Estimates, from a fitted model

For each compound: ML-estimated formation enthalpy [eV atom⁻¹]; ML-estimated Vickers hardness H_V [HV]; ML-estimated total thermal conductivity [W/(m K)]
Cu4Nb2O9: -1.76, 667, 2.71
SiTaPd: -0.63, 855, 9.7
Cs2SrF4: -3.45, 88, 0.99
Zn0.1Cd0.9H2O2: -1.16, 209, 3.32
lanthanum digermanide (LaGe2): -0.71, 295, 13.7
VH2N: -0.44, 786, 17.0
CaGaHfO4F: -3.31, 721, 3.25
tristrontium diphosphide (Sr3P2): -1.20, 245, 1.77
RbYb2VO6: -3.17, 693, 2.64
P6/mmm EuB5: -0.56, 2443, 19.7
CoBi: 0.10, 394, 15.9
CoCeO3: -2.71, 873, 4.87
P63/mmc Al3Sn: -0.01, 155, 78
Mg2Cd: -0.08, 126, 76
I0.88In1.12: -0.43, 56, 0.439
CdMn7: 0.02, 478, 6.4
RbHgBr3: -1.19, 41.5, 0.382
CoSc2O4: -3.17, 1071, 6.8
Li2Dy3Mn6: -0.07, 293, 2.79
Pm-3n Ta3Ge: -0.23, 913, 11.9
GeH2: 0.15, 163, 7.9
B3Au: 0.15, 1587, 41.6
Mn2Cu: 0.01, 399, 33.9
BaY2CrS2F7: -3.51, 442, 1.28
Sn2N3F13: -1.47, 91, 1.26
Rb4Bi2CdCl12: -1.62, 80, 0.369
lithium chlorate (LiClO3): -0.78, 165, 1.71
ScAs0.6P0.4: -1.58, 727, 14.7
Al50As2: -0.08, 206, 92
SrGd2MnO5: -3.26, 671, 1.80
Cs0.9Rb0.1O1.87: -1.01, 131, 0.83
tellurium(II) bromide (TeBr2): -0.32, 77, 0.97